Machine-learning estimates, not calculations

Within surrogate HSE06 hybrid DFT, Mn_i diffusion in SiC (space group P6_3mc, hexagonal) (4H, triply positive) is found to have a migration barrier of 2.8 eV.

Mn_i diffusion in InP (singly positive) was studied in surrogate HSE06 hybrid DFT, where its migration barrier equals 0.64 eV.

Interstitial vanadium diffusion in GeO2 (space group P4_2/mnm, tetragonal) (rutile, triply positive) was studied in ML-r2SCAN meta-GGA, where its migration barrier equals 1.04 eV.

S migration by the interstitial mechanism in ZrSiO4 (space group I41/amd) (zircon-type, charge 0) was studied in surrogate r2SCAN meta-GGA, where its migration barrier equals 0.41 eV.

Ru_i diffusion in ZnS (space group F-43m, cubic) (zinc-blende, doubly positive) was studied in ML-predicted r2SCAN meta-GGA, where its migration barrier equals 1.23 eV.

Within ML-estimated r2SCAN meta-GGA, the N–vacancy pair moving on the F sublattice in YF3 (space group Pnma, orthorhombic) (orthorhombic, singly negative) is found to have a migration barrier of 0.88 eV.

Within ML-HSE06 hybrid DFT, the Sn–vacancy pair moving on the Zn sublattice in ZnSe (net charge 0) is found to have a migration barrier of 1.68 eV.

La_i diffusion in Cu2O (space group Pn-3m, cubic) (cuprite, triply positive) was studied in surrogate r2SCAN meta-GGA, where its migration barrier equals 0.84 eV.

Within ML-r2SCAN meta-GGA, P_i diffusion in Ge (singly positive) is found to have a migration barrier of 0.42 eV.

Ru_i diffusion in ZrO2 (space group P4_2/nmc, tetragonal) (tetragonal, doubly positive) was studied in estimated HSE06 hybrid DFT, where its migration barrier equals 2.84 eV.

Within surrogate HSE06 hybrid DFT, Si migration by the interstitial mechanism in AlN (space group P63mc) (wurtzite, charge +2) is found to have a migration barrier of 1.39 eV.

Ru migration by the vacancy mechanism in Nb (space group Im-3m) (bcc, on Nb's site, paired with a vacancy of Nb) was studied in ML-predicted r2SCAN meta-GGA, where its migration barrier equals 1.52 eV.

Within surrogate r2SCAN meta-GGA, S_i diffusion in BeO (space group P6_3mc, hexagonal) (wurtzite, net charge 0) is found to have a migration barrier of 1.4 eV.

Within ML-estimated HSE06 hybrid DFT, In_i diffusion in Y3Al5O12 (space group Ia-3d, cubic) (garnet, singly positive) is found to have a migration barrier of 0.83 eV.

Within ML-predicted r2SCAN meta-GGA, Cu_i diffusion in ordered Hf0.5Zr0.5O2 (space group Pc, monoclinic) (ordered ferroelectric, singly positive) is found to have a migration barrier of 1.14 eV.

Zr migration by the interstitial mechanism in WSe2 (space group P63/mmc) (bulk 2H, charge +2) was studied in surrogate r2SCAN meta-GGA, where its migration barrier equals 1.69 eV.

Within ML-predicted r2SCAN meta-GGA, As_i diffusion in LiTaO3 (space group R3c, rhombohedral) (rhombohedral, singly negative) is found to have a migration barrier of 0.73 eV.

As_i diffusion in MgO (net charge +5) was studied in surrogate r2SCAN meta-GGA, where its migration barrier equals 3.16 eV.

The Cu–vacancy pair moving on the Ca sublattice in CaF2 (space group Fm-3m, cubic) (fluorite-type, triply negative) was studied in ML-estimated HSE06 hybrid DFT, where its migration barrier equals 1.58 eV.

Within ML-r2SCAN meta-GGA, Ru migration by the interstitial mechanism in HfO2 (space group Pca21) (polar orthorhombic, charge +4) is found to have a migration barrier of 3.08 eV.

C_i diffusion in CdTe (net charge 0) was studied in ML-estimated r2SCAN meta-GGA, where its migration barrier equals 0.67 eV.

Within surrogate HSE06 hybrid DFT, Au_i diffusion in Y2O3 (space group Ia-3, cubic) (bixbyite, triply positive) is found to have a migration barrier of 1.51 eV.

Hf_i diffusion in SnO (space group P4/nmm, tetragonal) (tetragonal, net charge +4) was studied in ML-estimated r2SCAN meta-GGA, where its migration barrier equals 1.31 eV.

Within estimated HSE06 hybrid DFT, Ti_i diffusion in YOF (space group R-3m, rhombohedral) (rhombohedral, net charge 0) is found to have a migration barrier of 1.59 eV.

Nb_i diffusion in GaP (singly positive) was studied in ML-predicted HSE06 hybrid DFT, where its migration barrier equals 1.5 eV.

Within surrogate r2SCAN meta-GGA, the Re–vacancy pair moving on the Al sublattice in AlAs (singly negative) is found to have a migration barrier of 2.37 eV.

Zr migration by the vacancy mechanism in ZnO (space group P63mc) (wurtzite, on Zn's site, paired with a vacancy of Zn, charge 0) was studied in ML-predicted r2SCAN meta-GGA, where its migration barrier equals 1.62 eV.

Within surrogate r2SCAN meta-GGA, Co_i diffusion in GaN (net charge 0) is found to have a migration barrier of 0.74 eV.

Within estimated r2SCAN meta-GGA, the K–vacancy pair moving on the B sublattice in BAs (space group F-43m, cubic) (zinc-blende, triply negative) is found to have a migration barrier of 3.57 eV.

Within ML-r2SCAN meta-GGA, P migration by the vacancy mechanism in TiSi2 (space group Fddd) (C54, on Ti's site, paired with a vacancy of Ti) is found to have a migration barrier of 3.48 eV.

Cd_i diffusion in SiO2 (space group P3_221, trigonal) (α-quartz, net charge 0) was studied in ML-estimated r2SCAN meta-GGA, where its migration barrier equals 0.15 eV.

Within surrogate r2SCAN meta-GGA, Mg_i diffusion in ordered Si0.5Ge0.5 (space group F-43m, cubic) (ordered zinc-blende, net charge 0) is found to have a migration barrier of 1.38 eV.